These calculated values have been blurred a little, so none is exact.

Modelling diffusion of interstitial Br in LiTaO3 (lithium tantalate) (R3c, rhombohedral, q = -1) (remark: In r2SCAN another form that isn't compact lies up to 0.5 eV below the one that the barrier counts from; The lowest form's or the saddle's largest moves, in the smaller cell and then in HSE06, add up to over 0.8 Å, so HSE06's value is less sure) with approximate r²SCAN, one finds that the 3D migration barrier is 1.05 eV.
In the case of Ru migration by the vacancy mechanism in Pt (Fm-3m, fcc, on Pt's site, paired with a vacancy of Pt) (remark: The final single points moved r2SCAN's barrier by -0.27 eV, so it depends on the k-points, or on which electronic state a run finds), the highest saddle-point energy for solute jumps from approximate r²SCAN is about 1.80 eV.
Method: approximate r²SCAN; property: Em (3D, upper bound); structure: diffusion of interstitial Ni in ZrO2 (zirconia) (P21/c, monoclinic, q = 0); value: 3.29 eV.
Next is the K–Al complex (K_i–Al_Si) in α-quartz silica, where approximate r²SCAN puts the (+1/0) defect level above the top of the valence band at about 0.2 eV.
Density functional theory with approximate r²SCAN puts the migration energy along [1 1 0] for V_Ge-mediated Sr_Ge diffusion in GeO2 (germanium dioxide) (P42/mnm, rutile, q = -6) (remark: The guest and the vacancy have formal charges of one sign, so they may repel, and be kept together only by the definition) at 2.7 eV.
The pairing energy (isolated defects minus complex) for EF at midgap that approximate HSE06 assigns to Mg on In's site next to Mo on In's site in bixbyite In2O3 (Ia-3) is about 1.05 eV.
The approximate r2SCAN (VASP, relaxed) segregation energy relative to the bulk for As for Ge in plane 2 (site 3, with 1 Ge and 3 Si as neighbours) at a contact of amorphous Ti0.33(Si,Ge)0.67 on Si0.5Ge0.5, sample 3 is -0.5 eV.
Based on approximate r²SCAN, the highest saddle-point energy for solute jumps for S migration by the vacancy mechanism in Si2N2O (Cmc21, orthorhombic, on N's site, paired with a vacancy of N, charge +2) (remark: At the highest saddle the closed shell isn't the lowest electronic state) is estimated at about 4.03 eV.
[approximate r2SCAN+rVV10 with HSE06 band edges] The conduction band offset Ec(TeO2) − Ec(HfS3) for a vertical TeO2/HfS3 heterostructure of monolayers is 1.55 eV.
For substitutional Tl on Ge or Si sites at the Si0.5Ge0.5/Si(001) interface (impurity sheet density 1.69×10¹⁴ cm⁻²) (remark: the alloy is an ordered stand-in), approximate HSE06 gives the dopant energy on the Si sublattice deep inside Si0.5Ge0.5, relative to the primary interface site as -0.03 eV.
Here the pairing energy (isolated defects minus complex) for neutral defects for the Te–N complex (Te_P–N_P) in zinc-blende gallium phosphide is given by approximate HSE06 as 0.52 eV.
